Properties predicted by machine learning (not first-principles results):

We ran ML-r²SCAN on Sc2CoNi2 [P3] and found that its Drude plasma frequency is 2.15 eV.

We ran ML-HSE06 on Cs6Li6Nb2Te3O20 [P4_2/mnm] and found that its estimated electronic band gap is 4.14 eV.

When the manganese distannide (114) surface [I4_1/amd] is calculated with ML-r²SCAN, the surface energy is 0.65 J/m2.

When Rb3Mg2H7 [I4/mmm] is calculated with ML-r²SCAN, the electron effective mass m* is 0.55 m₀.

When Zr8Sc6In5Rh3 [P3m1] is calculated with ML-r²SCAN, the intrinsic resistivity at 300 K is 154 micro-ohm cm.

When CaIrIn4 [Pmma] is calculated with ML-r²SCAN, the Drude plasma frequency is 3.53 eV.

When the amorphous SiO2/HfO2 interface with 10.9×10¹⁴ niobium atoms per cm² added as an oxide layer is calculated with ML-r²SCAN (remark: a learned potential made the glass; this method failed a lab check; the HfO2 is largely crystalline), the Vth shift is -0.238 V.

We ran ML-r2SCAN+rVV10 with HSE06 band edges on the ScPd3 (100)/TiP2S6 (100) interface (remark: this method failed a lab check) and found that its Schottky barrier to the conduction band is 0.59 eV.

When the La4YbMg3Al14 (10-11) surface [R-3m] is calculated with ML-r²SCAN, the work function Φ is 3.48 eV.

We ran ML-r²SCAN on Ag2Mn3V3O12 [C2/c] and found that its E_form is -2.06 eV atom⁻¹.

We ran ML-HSE06 + SOC on Al0.375Ga0.625As0.5Sb0.5/Al0.625Ga0.375As0.5Sb0.5 on GaSb(001) (remark: this method failed a lab check) and found that its valence band offset (Al0.375Ga0.625As0.5Sb0.5 relative to Al0.625Ga0.375As0.5Sb0.5) is 0.13 eV.

When a-Sn0.16Ge0.32Se0.16S0.36 is calculated with ML-r2SCAN with HSE06's shift (remark: a learned potential made the glass; this method failed a lab check), the estimated optical band gap (Tauc) is 1.13 eV.

We ran ML-r²SCAN on YNi5Zn7 [Imm2] and found that its Drude plasma frequency is 3.98 eV.

We ran ML-RPBE on the ScInNi3O5 (010) surface [Cm] and found that its E_ads(O) from RPBE is 1.23 eV.

When AlSb/InxAl1−xSb (x = 0.75), coherently strained to (001)-oriented Zn0.375Cd0.625Te is calculated with ML-HSE06 + SOC (remark: this method failed a lab check), the conduction band offset (In0.75Al0.25Sb relative to AlSb) is -0.41 eV.

We ran ML-r2SCAN+rVV10 on a-HfLuOxNy (Hf:Lu = 86:14, O:N = 50:50) (remark: a learned potential made the glass) and found that its density is 10.06 g/cc.

When Be2AlPN4 [P-4m2] is calculated with ML-HSE06, the high-frequency dielectric constant is 4.26.

When the HfTe2/ML MoTe2 junction is calculated with ML-r2SCAN+rVV10, the rigid work of separation is 0.27 J/m2.

When Ru(0001) on NiGe(011) (MnP structure) is calculated with ML-r2SCAN+rVV10 (remark: this method failed a lab check), the work of interfacial separation per unit area is 3.33 J/m2.

When Rb3ScS3 [C2/m] is calculated with ML-r2SCAN+rVV10, the E_form is -1.67 eV atom⁻¹.

When BaF2 (111) grown on RbNdS2 (10-14) is calculated with ML-r2SCAN+rVV10 with HSE06 band edges (remark: 4f levels left out), the valence band offset (BaF2 relative to RbNdS2) is -4.30 eV.

We ran ML-HSE06 on Lu6HgSb2S13 [P2_1] and found that its high-frequency dielectric constant is 6.69.

When the VSb2/β-Ga2O3 (100) metal-semiconductor junction is calculated with ML-r²SCAN, the specific interfacial energy is 1.20 J/m2.

When the CaMg2Cu2Ge2 (01-15) surface [R-3m] is calculated with ML-r²SCAN, the surface energy is 0.92 J/m2.